Machine-learning estimates, not calculations

estimated r2SCAN+rVV10 run on P-3m1 Ag2F(01-11) on Pmn21 Cu2CdSiS4(010) (remark: this method failed a lab check: work of separation) finished: W_sep = 0.7 J m⁻²
estimated r2SCAN+rVV10 run on bcc Ta(100) grown on tetragonal Nb3Si(100) finished: W_sep = 4.1 J m⁻²
estimated r2SCAN+rVV10 run on hcp Tl(0001) grown on pyrite-type RuTe2(111) (remark: this method failed a lab check: work of separation) finished: W_sep = 1.1 J m⁻²
estimated r2SCAN+rVV10 run on Pm-3n V3Sn(100) on I4/mcm Co2B(110) finished: W_sep = 5 J m⁻²
estimated r2SCAN+rVV10 run on Sb(0001) on TiO2-ended SrTiO3(001) (cubic perovskite structure) (remark: this method failed a lab check: a work of adhesion's change between two substrates) finished: W_sep = 0.4 J m⁻²
estimated r2SCAN+rVV10 run on Fd-3m SrPd2(100) on P63/mmc MoSe2(0001) (remark: this method failed a lab check: work of separation) finished: W_sep = 1.1 J m⁻²
estimated r2SCAN+rVV10 run on cubic KZnF3(110) grown on hexagonal LaSeF(10-12) finished: W_sep = 1.1 J m⁻²
estimated r2SCAN+rVV10 run on Pnma SrZrO3(101) on Pm-3m SrTiO3(100) finished: W_sep = 3.1 J m⁻²
estimated r2SCAN+rVV10 run on fcc Rh(100) grown on TaN(10-10) [P-62m] finished: W_sep = 4.7 J m⁻²
estimated r2SCAN+rVV10 run on fcc Ag(111) grown on antifluorite Ir2P(110) finished: W_sep = 2.5 J m⁻²
estimated r2SCAN+rVV10 run on bcc Ta(110) grown on hexagonal Cr2AlC(10-10) finished: W_sep = 3.5 J m⁻²
estimated r2SCAN+rVV10 run on fcc Cu(100) grown on orthorhombic Ni3B(010) finished: W_sep = 4.2 J m⁻²